Estimated by a model fitted to DFT

We ran estimated r2SCAN+rVV10 on cubic Ta3Al2C(100)/α-Th(110) and found that its work of separation W_sep is 3.3 J m⁻².

We ran estimated r2SCAN+rVV10 on fcc Rh(100)/orthorhombic Na3AgO2(001) (remark: this method failed a lab check: work of separation) and found that its work of separation W_sep is 1.1 J m⁻².

We ran estimated r2SCAN+rVV10 on trigonal Sb2Te(0001)/hexagonal Tc(0001) and found that its work of separation W_sep is 1.9 J m⁻².

When tetragonal BiOI(001)/hexagonal Si3N4(10-10) is calculated with estimated r2SCAN+rVV10, the work of separation W_sep is 0.4 J m⁻².

We ran estimated r2SCAN+rVV10 on trigonal IrGe4(10-11)/face-centered cubic Ag(110) and found that its work of separation W_sep is 1.7 J m⁻².

We ran estimated r2SCAN+rVV10 on the baddeleyite-structured HfO2(111)–Al(111) interface (remark: this method failed a lab check: a work of adhesion's change between two substrates) and found that its work of separation W_sep is 1.2 J m⁻².

When cubic Laves phase ScNi2(100)/tetragonal Nb3Si2(100) is calculated with estimated r2SCAN+rVV10, the work of separation W_sep is 4.5 J m⁻².

When tetragonal Zr2Si(001)/B2 TiTc(100) is calculated with estimated r2SCAN+rVV10, the work of separation W_sep is 4.7 J m⁻².